## Mo(110) on top of wurtzite-structured AlN(11−20)
ML-r²SCAN+rVV10 with HSE06 band edges results
electron Schottky barrier: 2.68 eV

## a-Si–Al–Mg–B–O–N (25.4 at.% Si, 4.9 at.% Al, 4.1 at.% Mg, 3 at.% B, 54.5 at.% O and 8.1 at.% N)
ML-r²SCAN+rVV10 results
remark: a learned potential made the glass
E-modulus: 89 GPa

## Mn3VO4 [Cmmm, #65], neutral oxygen vacancy, O-rich growth conditions
ML-DFT-HSE06 results
formation energy E_f: 4.93 eV

## film of cubic Mo3Si(100) on α-Ti2Se(100)
ML-r²SCAN+rVV10 results
remark: this method failed a lab check
separation work: 3.57 J m-2